* P21/m Pt6Si5(001) on P-1 In4Sn3O12(001): ML-r2SCAN+rVV10 (remark: this method failed a lab check) work of separation 2.4 J m⁻²
* NaErTe2 (space group R-3m, #166), (10-11) surface, from the bulk band edges: ML-r²SCAN (remark: 4f levels left out) ionization potential (IP) 4.8 eV
* Cs5Rb15Ir6 (space group P63/mmc), Cs and Ir on each other's sites, charge: 0: ML-r²SCAN energy required to interchange two atoms on nearby lattice sites 1.6 eV
* ScTaRu2 (space group Fm-3m, #225): ML-r2SCAN+rVV10 G 114 GPa
* Mn5Nb15Pt3Rh (space group P63/mmc), Nb migration by the vacancy mechanism, path: the easiest: ML-r2SCAN on a learned potential's paths diffusion barrier 1.0 eV
* Ba3AlSb2O9 (space group P-3m1, #164), (11-20) surface: ML-r²SCAN specific surface energy 0.8 J m⁻²
* MgIr3B2 (space group P6/mmm, #191), (30-31) surface: ML-RPBE carbon adsorption energy calculated with the RPBE functional 1.8 eV
* BaSiTeSe3O3 (space group I-4, #82): ML-r2SCAN, without spin-orbit coupling, over all directions CBM effective mass 0.8 m0
* KAsO2 (space group Cc, #9), at 300 K: ML-r²SCAN isotopically pure lattice thermal conductivity 1.3 W/mK
* non-crystalline Se-Mo (14 at.% Mo, balance Se): ML-r2SCAN+rVV10 (remark: a learned potential made the glass) formation energy -0.2 eV/atom
* CaZrS3 (space group Pnma, #62), strontium incorporated on the calcium sublattice: ML-HSE (remark: further charges may be stable) trap level Et − Ev (+1/0) 0.0 eV
* SrHf4N5 (space group I4/m): ML-r²SCAN unscreened plasma frequency 5.5 eV
* bcc Nb(110)/tetragonal Sr3Ti2O7(001) interface: ML-r2SCAN+rVV10 with HSE06 band edges (remark: this method failed a lab check) ΦBn 0.0 eV
* Pt9Ga17Al (space group R3m, #160): ML-r²SCAN bulk modulus K 130 GPa
* two-layer Nb3RuTe8 slab: ML-r2SCAN+rVV10 (remark: this method failed a lab check) work of separation 0.37 J m⁻²
* tetragonal SrS2(100)/orthorhombic RuAs2(001) heterointerface, fit 2: ML-r2SCAN+rVV10 with HSE06 band edges valence band lineup (SrS2 measured from RuAs2) -0.1 eV